ML-r²SCAN+rVV10 predicts that monolayer PbI2 on Os(0001) has a unrelaxed work of separation of 0.61 J/m².
ML-HSE06 hybrid DFT predicts that Ta2Mn4InSi [P4/mmm] has an estimated band gap of 0.00 eV.
ML-HSE06 + SOC predicts that the Al0.0625Ga0.9375As0.3125P0.6875/Al0.625Ga0.375As0.0625P0.9375 heterojunction on InP(001) (remark: this method failed a lab check) has a hole barrier from the first layer into the second of 0.37 eV.
ML-r²SCAN+rVV10 predicts that SInP [Pnma] (at 300 K) has an isotopically pure lattice thermal conductivity of 6.2 W/(m K).
ML-r²SCAN+rVV10 with HSE06 band edges predicts that Na vacancy in NaDyPo2 [R-3m] (in the growth that favours it most) (remark: further charges may be stable) has a formation energy with Fermi level in mid gap of 0.01 eV.
ML-HSE06 hybrid DFT gives substitutional Se on the F site in KAu2F7 [C2/c] (remark: further charges may be stable) a transition level above valence band (+1/0) of 1.94 eV.
ML-r2SCAN meta-GGA predicts that TiMo6C3S6 [C2/m] has a plasma frequency of 2.41 eV.
ML-r2SCAN meta-GGA gives amorphous Si89Ta11 oxide (remark: a learned potential made the glass) a static dielectric constant of 4.55.
ML-r²SCAN with HSE06 band edges gives substitutional As on the Se site in TlPt2Se3 [P-3m1] (remark: further charges may be stable) a transition level above valence band (0/-1) of 0.21 eV.
ML-r2SCAN meta-GGA predicts that the (Rh_Sn + Sn_Rh) defect complex in RhSn [P6_3/mmc] (charge: 0) has an energy to exchange two nearby atoms of 3.20 eV.
ML-r²SCAN+rVV10 gives a Ta(110) contact to 1L GaTe a unrelaxed work of separation of 1.58 J/m².
ML-r²SCAN+rVV10 gives amorphous Mg71Nb15Si14 oxide (remark: a learned potential made the glass) a Young's modulus of 114 GPa.